Estimates, from a fitted model

# ML-estimated static relative permittivity; ML-estimated Debye temperature [K]
ScCdInO4 | 12.5 410
La2Sr9Si12O36 | 8.7 490
CuGe0.94Si0.06B2O6 | 7.5 609
ZnTb2SrO5 | 18.3 409
O2Cl | 4.56 190
WMoTlNaO8 | 12.5 265
LiMgTaO4 | 13.4 484
BaYGaO4 | 15.2 411
CdIn2C2O6 | 11.2 322
Ti0.25Zr0.25Hf0.25Sn0.2In0.05O2 | 29.5 476
P7H5 | 7.1 268
CdZn15Sc2Se3S16 | 9.6 305
GeBr0.4I3.6 | 6.0 108
K2Ge2Pb2O7 (space group P-3, No. 147) | 12.5 250
DyRb2I5 | 6.8 106
Mo2TaHoO9 | 17.5 373
NdLa6Sr4B3O19 | 20.2 384
MgSm2O4 | 21.9 458
TaDyLa4Si2O14 | 16.1 408
BeAlGeSe5H | 8.4 253
BiLiNCl3O3 | 12.6 202
VO2H | 11.7 592
Ba1.92Nd0.04Ce0.032Pr0.008MgGe2O7 | 8.8 374
Ca3ZnO4 (space group Fm-3m) | 13.1 574
MgAs2 (space group P2_1/c, No. 14) | 13.3 271
La1.98Ba0.02NiO4 (space group I4/mmm, No. 139) | 31.4 396
W3FeZnO8 (space group P6_3mc, No. 186) | 14.2 392
BiPrO3 | 33.0 277
LuTaS4 | 18.2 219
Sr2Zr(SiO4)2 | 11.8 484
ZnFePWO8 | 12.0 401
Yb2GeO5 | 11.8 387